Machine-learning estimates, not calculations

crystal; method; remark; work of separation [J/m^2]
fluorite-type PtIn2(111) with a CsCl-type NdZn(111) overlayer; surrogate r2SCAN+rVV10; -; 2.27
rhombohedral MgAl2Se4(0001) with a cubic ZrRu(100) overlayer; surrogate r2SCAN+rVV10; this method failed a lab check: work of separation; 1.48
rhombohedral cadmium chloride (0001) with a tetragonal silver pertechnetate (112) overlayer; surrogate r2SCAN+rVV10; -; 0.23
P-3m1 PtSe2(0001) on P63/mmc Nb2AlC(0001); surrogate r2SCAN+rVV10; -; 2.68
Fm-3m Ag(110) on Fm-3m YSe(100); surrogate r2SCAN+rVV10; -; 1.28
aluminum(111) coating on B-terminated titanium diboride (0001); surrogate r2SCAN+rVV10; this method has passed no lab check, and failed one on pairs that react; 3.44
Fm-3m SrF2(111) on Fd-3m ZnAl2S4(111); surrogate r2SCAN+rVV10; -; 0.86
P-6m2 TaN(10-11) on P63/mmc Tc(0001); surrogate r2SCAN+rVV10; -; 4.59
orthorhombic silver thiophosphate (100) with a bcc tantalum(100) overlayer; surrogate r2SCAN+rVV10; this method failed a lab check: work of separation; 3.41
orthorhombic lanthanum gallate (100) with a tetragonal Cr5B3(001) overlayer; surrogate r2SCAN+rVV10; this method failed a lab check: work of separation; 2.75
copper(111) coating on sodium oxide (110); surrogate r2SCAN+rVV10; this method failed a lab check: a work of adhesion's change between two substrates; 1.1
hexagonal silver cobalt oxide (0001) with a tetragonal Mo5Ge3(110) overlayer; surrogate r2SCAN+rVV10; this method failed a lab check: work of separation; 2.5
Pm-3m ScAl3(100) on C2/m AlNbO4(001); surrogate r2SCAN+rVV10; this method failed a lab check: work of separation; 0.88
Im-3m K(110) on P4mm PbTiO3(100); surrogate r2SCAN+rVV10; this method failed a lab check: work of separation; 0.87
tetragonal magnesium fluoride (100) with a WC-type molybdenum phosphide (10-11) overlayer; surrogate r2SCAN+rVV10; this method failed a lab check: work of separation; 0.63
trigonal magnesium iodide (0001) with a rhombohedral boron(11-20) overlayer; surrogate r2SCAN+rVV10; -; 0.19
hexagonal Ta5N6(0001) with a rhombohedral PdCoO2(0001) overlayer; surrogate r2SCAN+rVV10; -; 4.7
hexagonal carbon(0001) with a cubic scandium trialuminide (110) overlayer; surrogate r2SCAN+rVV10; -; 0.47
La(001) on IrSi(011) (MnP structure); surrogate r2SCAN+rVV10; this method has passed no lab check, and failed one on pairs that react; 3.36
trigonal tantalum hemicarbide (10-10) with a hexagonal holmium(0001) overlayer; surrogate r2SCAN+rVV10; -; 4.47
rhombohedral Ba2BiSbO6(0001) with a hexagonal sodium peroxide (0001) overlayer; surrogate r2SCAN+rVV10; -; 1.17
tetragonal yttrium tetraboride (001) with a monoclinic tantalum diarsenide (20-1) overlayer; surrogate r2SCAN+rVV10; -; 2.41
tetragonal titanium hydride (101) with a bcc lithium(110) overlayer; surrogate r2SCAN+rVV10; -; 1.45
WC-type zirconium monotelluride (10-10) with a marcasite-type copper diselenide (101) overlayer; surrogate r2SCAN+rVV10; -; 0.34
potassium(110) coating on Nb-terminated niobium diboride (0001); surrogate r2SCAN+rVV10; this method has passed no lab check, and failed one on pairs that react; 0.77
Fm-3m Mg2Si(111) on Fd-3m Si(100); surrogate r2SCAN+rVV10; -; 1.3
rhombohedral RbSmSe2(10-14) with a hexagonal tantalum disilicide (10-10) overlayer; surrogate r2SCAN+rVV10; this method failed a lab check: work of separation; 1.28
palmierite-type barium orthovanadate (0001) with a tetragonal lutetium phosphate (110) overlayer; surrogate r2SCAN+rVV10; -; 0.75
orthorhombic SrGa2Te4(010) with a L21 Co2FeAl(111) overlayer; surrogate r2SCAN+rVV10; this method failed a lab check: work of separation; 1.3
rhenium(0001) coating on lithium chloride (110); surrogate r2SCAN+rVV10; this method failed a lab check: a work of adhesion's change between two substrates; 0.5
tetragonal niobium phosphide (001) with an orthorhombic Ag3Sn(001) overlayer; surrogate r2SCAN+rVV10; -; 2.89
P63/mcm Ti5Si3(10-11) on P63/mmc TaS2(0001); surrogate r2SCAN+rVV10; -; 2.58